{"formula": "calcium peroxide", "sg": "Cccm", "case": "absolute temperature 300 K", "xc": "ML-DFT (r2SCAN)", "isotopically pure lattice thermal conductivity [W m⁻¹ K⁻¹]": 10.9}
{"formula": "Sc₂Zn₂O₅", "sg": "P2₁/c", "case": "absolute temperature 300 K", "xc": "ML-DFT (r2SCAN)", "isotopically pure lattice thermal conductivity [W m⁻¹ K⁻¹]": 5.0}
{"formula": "In₆RbCsGe₂Sb₄", "sg": "Pm", "case": "temperature: 300", "xc": "ML-DFT (r2SCAN)", "mean κ_lat at 300 K with no phonon–isotope scattering (r2SCAN phonon BTE) [W m⁻¹ K⁻¹]": 0.63}
{"formula": "Ga₂SiO₄Cl₂", "sg": "Pnma", "case": "absolute temperature 300 K", "xc": "ML-DFT (r2SCAN)", "isotopically pure lattice thermal conductivity [W m⁻¹ K⁻¹]": 6.3}
{"formula": "Tl₉Ti₅Li₃O₁₆", "sg": "Pmn2₁", "case": "absolute temperature 300 K", "xc": "ML-DFT (r2SCAN)", "isotopically pure lattice thermal conductivity [W m⁻¹ K⁻¹]": 0.72}
{"formula": "barium chromate", "sg": "I4₁/a", "case": "absolute temperature 300 K", "xc": "ML-DFT (r2SCAN)", "isotopically pure lattice thermal conductivity [W m⁻¹ K⁻¹]": 1.69}
{"formula": "Li2Ga2TeSe3", "sg": "C2", "xc": "ML-r2SCAN+rVV10", "mean κ_lat at 300 K with no phonon–isotope scattering (r2SCAN phonon BTE) [W m⁻¹ K⁻¹]": 7.1}
{"formula": "SbAsSe2S", "sg": "Cm", "case": "at 300 K", "xc": "ML-r2SCAN+rVV10", "isotopically pure lattice thermal conductivity [W m⁻¹ K⁻¹]": 1.41}
{"formula": "W₂Mo₆Se₃S₉O₄", "sg": "P3m1", "case": "temperature: 300", "xc": "ML-r2SCAN+rVV10", "mean κ_lat at 300 K with no phonon–isotope scattering (r2SCAN phonon BTE) [W m⁻¹ K⁻¹]": 66}
{"formula": "strontium hexaluminate", "sg": "P6₃mc", "xc": "ML-DFT (r2SCAN)", "mean κ_lat at 300 K with no phonon–isotope scattering (r2SCAN phonon BTE) [W m⁻¹ K⁻¹]": 5.3}
{"formula": "Ru₂Ag₃Br₉", "sg": "P6₃/mmc", "case": "absolute temperature 300 K", "xc": "ML-r2SCAN+U+rVV10", "isotopically pure lattice thermal conductivity [W m⁻¹ K⁻¹]": 0.47}
{"formula": "AlSmCaO₄", "sg": "P1", "xc": "ML-DFT (r2SCAN)", "mean κ_lat at 300 K with no phonon–isotope scattering (r2SCAN phonon BTE) [W m⁻¹ K⁻¹]": 3.7}
{"formula": "Mn₂BaP₂", "sg": "I4/mmm", "case": "absolute temperature 300 K", "xc": "ML-DFT (r2SCAN)", "isotopically pure lattice thermal conductivity [W m⁻¹ K⁻¹]": 5.8}
{"formula": "W₂BiLiO₈", "sg": "I4₁/amd", "xc": "ML-DFT (r2SCAN)", "mean κ_lat at 300 K with no phonon–isotope scattering (r2SCAN phonon BTE) [W m⁻¹ K⁻¹]": 1.37}
{"formula": "MnHf2TaN5", "sg": "Cm", "case": "temperature: 300", "xc": "ML-DFT (r2SCAN)", "mean κ_lat at 300 K with no phonon–isotope scattering (r2SCAN phonon BTE) [W m⁻¹ K⁻¹]": 7.6}
{"formula": "GaSr₃Na₃P₄", "sg": "P6₃mc", "case": "absolute temperature 300 K", "xc": "ML-DFT (r2SCAN)", "isotopically pure lattice thermal conductivity [W m⁻¹ K⁻¹]": 1.52}
{"formula": "Co₅Dy₂As₃S₁₅", "sg": "P-1", "case": "absolute temperature 300 K", "xc": "ML-r2SCAN+rVV10", "isotopically pure lattice thermal conductivity [W m⁻¹ K⁻¹]": 1.44}
{"formula": "GaSmSrO₄", "sg": "Cm", "xc": "ML-DFT (r2SCAN)", "mean κ_lat at 300 K with no phonon–isotope scattering (r2SCAN phonon BTE) [W m⁻¹ K⁻¹]": 3.20}
{"formula": "LaK₃P₂", "sg": "Ibam", "case": "absolute temperature 300 K", "xc": "ML-r2SCAN+rVV10", "isotopically pure lattice thermal conductivity [W m⁻¹ K⁻¹]": 1.14}
{"formula": "Ba2InVO6", "sg": "Fm-3m", "case": "at 300 K", "xc": "ML-DFT (r2SCAN)", "isotopically pure lattice thermal conductivity [W m⁻¹ K⁻¹]": 4.6}
{"formula": "Cu2MnSiTe3S", "sg": "Cm", "case": "at 300 K", "xc": "ML-r2SCAN+rVV10", "isotopically pure lattice thermal conductivity [W m⁻¹ K⁻¹]": 4.0}
{"formula": "HgRa₂O₂Br₂", "sg": "P-1", "case": "absolute temperature 300 K", "xc": "ML-DFT (r2SCAN)", "isotopically pure lattice thermal conductivity [W m⁻¹ K⁻¹]": 0.93}
{"formula": "Ga₅Sb₃Se₃", "sg": "Pmm2", "xc": "ML-r2SCAN+rVV10", "mean κ_lat at 300 K with no phonon–isotope scattering (r2SCAN phonon BTE) [W m⁻¹ K⁻¹]": 6.6}
{"formula": "Ga₂Sr₂SiO₇", "sg": "Cmm2", "case": "temperature: 300", "xc": "ML-DFT (r2SCAN)", "mean κ_lat at 300 K with no phonon–isotope scattering (r2SCAN phonon BTE) [W m⁻¹ K⁻¹]": 2.60}
{"formula": "As₃S₂", "sg": "Aem2", "case": "absolute temperature 300 K", "xc": "ML-DFT (r2SCAN)", "isotopically pure lattice thermal conductivity [W m⁻¹ K⁻¹]": 0.91}
{"formula": "Ti₃Nd₄O₁₂", "sg": "R-3", "case": "absolute temperature 300 K", "xc": "ML-DFT (r2SCAN)", "isotopically pure lattice thermal conductivity [W m⁻¹ K⁻¹]": 2.34}
{"formula": "Tc₂C₂O₇", "sg": "C2/m", "xc": "ML-DFT (r2SCAN)", "mean κ_lat at 300 K with no phonon–isotope scattering (r2SCAN phonon BTE) [W m⁻¹ K⁻¹]": 10.0}
{"formula": "KTl3Ni4O14", "sg": "P-1", "case": "at 300 K", "xc": "ML-r2SCAN+U", "isotopically pure lattice thermal conductivity [W m⁻¹ K⁻¹]": 4.1}
{"formula": "FeLaBa₂O₆", "sg": "Fm-3m", "case": "absolute temperature 300 K", "xc": "ML-r2SCAN+U", "isotopically pure lattice thermal conductivity [W m⁻¹ K⁻¹]": 3.6}
{"formula": "Ga₃AgAs₂S₂", "sg": "P-4m2", "xc": "ML-r2SCAN+rVV10", "mean κ_lat at 300 K with no phonon–isotope scattering (r2SCAN phonon BTE) [W m⁻¹ K⁻¹]": 2.58}
{"formula": "SnZnP₂O₇", "sg": "P-1", "case": "temperature: 300", "xc": "ML-DFT (r2SCAN)", "mean κ_lat at 300 K with no phonon–isotope scattering (r2SCAN phonon BTE) [W m⁻¹ K⁻¹]": 1.28}
{"formula": "Mg₃Sr₅P₃BrO₁₅", "sg": "R3m", "case": "absolute temperature 300 K", "xc": "ML-DFT (r2SCAN)", "isotopically pure lattice thermal conductivity [W m⁻¹ K⁻¹]": 1.48}